Surrogate-model predictions

Task: estimate the ML-estimated r2SCAN+rVV10 result for a film of P42/mnm RuO2 (110) on Fm-3m K2Pt (110) (remark: this method failed a lab check: work of separation).
Answer: work of separation (WoS) 1.27 J/m2

Task: estimate the ML-estimated r2SCAN+rVV10 result for a film of P63/mmc Be (0001) on I4/m Ti5Te4 (110).
Answer: work of separation (WoS) 1.04 J/m2